Surrogate-model predictions

According to ML-DFT (r2SCAN), a-Fe$_{76}$Zr$_{11}$B$_{13}$ (remark: a learned potential made the glass; the modulus is about 15% above a fully relaxed glass's) has an elastic modulus of 140 GPa.
According to ML-DFT (r2SCAN), monoclinic CsRbZrO$_{3}$ (P2$_{1}$) has a hole eff. mass of 6.2 m_0.
According to ML-DFT (r2SCAN), cubic V$_{18}$Fe$_{3}$Co$_{6}$NiIr$_{4}$ (Pm$\bar{3}$) has a predicted bandgap energy of 0.00 eV.
At the ML-PBEsol+U level, BaEr2CoO5 (Immm) (remark: without LO-TO splitting) shows a top zone-centre optical mode of 707 cm^-1.
According to ML-r2SCAN+rVV10, triclinic C$_{14}$H$_{10}$FAs$_{3}$O (P$\bar{1}$) has a hole eff. mass of 6.2 m_0.
At the ML-r2SCAN+rVV10 level, cubic CaPbTe$_{2}$ (Fd$\bar{3}$m) shows a predicted bandgap energy of 2.02 eV.
According to ML-r2SCAN+rVV10, As and S on each other's sites in triclinic AuAsS$_{4}$ (P$\bar{1}$) (charge: 0) has an E$_{f}$ (close antisite pair) of 2.20 eV.
According to ML-DFT (r2SCAN), non-crystalline Fe$_{39}$Ni$_{21}$Si$_{21}$B$_{19}$ (remark: a learned potential made the glass) has a density (d) of 6.77 g cm⁻³.
At the ML-r2SCAN+rVV10 level, Zn2Sn2Sb3P (C2) shows a lattice contribution to the thermal conductivity at 300 K (directional average, single isotope per element, r2SCAN + BTE) of 11.0 W/m-K.
According to ML-r2SCAN+rVV10, non-crystalline B$_{0.91}$Mg$_{0.09}$O$_{1.307}$N$_{0.098}$ (remark: a learned potential made the glass) has an elastic modulus of 44.2 GPa.
At the ML-DFT (r2SCAN) level, rhombohedral LiBa$_{2}$Al(BF$_{4}$)$_{2}$F$_{6}$ (R3) shows a bulk modulus B$_{0}$ of 41.6 GPa.
According to ML-r2SCAN with HSE06's shift, non-crystalline (Ta$_{2}$O$_{5}$)$_{0.73}$(La$_{2}$O$_{3}$)$_{0.27}$ (remark: a learned potential made the glass; this method failed a lab check) has a predicted Tauc gap energy E$_{T}$ of 4.85 eV.
According to ML-DFT (r2SCAN), rhombohedral EuC$_{2}$O$_{2}$P$_{2}$ (R3c) has a modulus of elasticity in shear of 23.2 GPa.
According to ML-DFT (r2SCAN), Ca$_{3}$W on an a-HfSiO$_{4}$ substrate, with 4.5 O/nm² at the interface (remark: a learned potential made the glass) has an unrelaxed work of adhesion of 2.50 J m⁻².
According to ML-DFT (r2SCAN), the (100) surface of CsAcH3F3 (P21/m) has an ionization potential of 5.15 eV.
According to ML-RPBE, hexagonal indium arsenide (11$\bar{2}$2) (P6$_{3}$/mmc) has a RPBE ΔE$_{ads}$(*Cl) of -0.50 eV.
According to ML-DFT (r2SCAN), monoclinic HfBe$_{2}$B$_{6}$O$_{13}$ (P2$_{1}$/c) has a bulk modulus B$_{0}$ of 218 GPa.
According to ML-r2SCAN+rVV10 with HSE06 band edges, a Mg-on-S antisite in trigonal Mg$_{32}$TeSe$_{25}$S$_{6}$ (P3m1) (growth conditions most conducive to defect formation) (remark: further charges may be stable) has an energy of defect formation with the Fermi level at the gap centre of 1.86 eV.
At the ML-r2SCAN+rVV10 with HSE06 band edges level, Im-3m Cr(110) on Immm Sr2PdO3(001) (remark: this method failed a lab check) shows an n-type SBH of 0.68 eV.
At the ML model of the study of adsorption in HSE06+D4 (starting from r2SCAN's structures) level, rhombohedral Ta$_{16}$CuGe$_{4}$N$_{8}$O$_{8}$ (0001) (R3m) shows an adsorption energy of hydrogen from HSE06 with the D4 dispersion correction of -0.64 eV.
According to ML-r2SCAN+U, triclinic Tl$_{4}$Sr$_{8}$FeCrNb$_{10}$O$_{39}$ (P1) has a predicted bandgap energy of 0.86 eV.
According to ML-r2SCAN with HSE06 band edges, the Mo$_{3}$Os/AlN(0001) metal-semiconductor junction (remark: this method failed a lab check) has an n-type SBH of 2.82 eV.
At the ML-r2SCAN+rVV10 with HSE06 band edges level, BaF$_{2}$(111) [Fm$\bar{3}$m] on a CuInSe$_{2}$(110) [I$\bar{4}$2d] substrate, lattice match 2 shows a VBO (film − the substrate) of -4.76 eV.
At the ML model of a dielectric-dependent hybrid with spin–orbit coupling level, the PbZr$_{0.25}$Ti$_{0.75}$O$_{3}$/CaSnO$_{3}$ heterojunction on a (001) BaHfTe$_{3}$ substrate (remark: this method failed a lab check) shows a CBO (second layer − the first layer) of 0.44 eV.
According to ML-HSE06 with spin–orbit coupling, the InGaAs (In fraction 0.25)/InAlP (In fraction 0.5) heterojunction on a (001) GaAs substrate (remark: this method failed a lab check) has a VBO (first layer − the second layer) of 0.87 eV.
According to ML-HSE06 with spin–orbit coupling, Ge/Hg0.5625Zn0.3125Cd0.125S on GaAs(001) (remark: this method failed a lab check) has a CBO (second layer − the first layer) of -0.79 eV.
At the ML-DFT (r2SCAN) level, B and Nb on each other's sites in tetragonal B$_{3}$Nb$_{5}$O$_{15}$ (P4/mbm) (charge: 0) shows an E$_{f}$ (close antisite pair) of 3.57 eV.
According to ML-r2SCAN+rVV10 with HSE06 band edges, Ta$_{3}$N$_{5}$(110) [Cmcm] on a SrY$_{2}$O$_{4}$(100) [Pnma] substrate, lattice match 2 has a VBO (film − the substrate) of 1.19 eV.
According to ML-r2SCAN+rVV10, the In(001)/InSe monolayer contact has a rigid work of separation of 0.32 J m⁻².
According to ML-DFT (r2SCAN), hexagonal TiMoN$_{2}$ (P6$_{3}$/mmc) has a predicted bandgap energy of 0.00 eV.
At the ML-r2SCAN+rVV10 with HSE06 band edges level, I on Se's site in Mg3BeSe4 (I-42m) (in the growth that favours it most) (remark: further charges may be stable) shows an energy of defect formation with the Fermi level at the gap centre of 0.45 eV.
At the ML-r2SCAN and HSE06 level, olivine iron silicon sulfide shows a static dielectric constant κ of 10.6.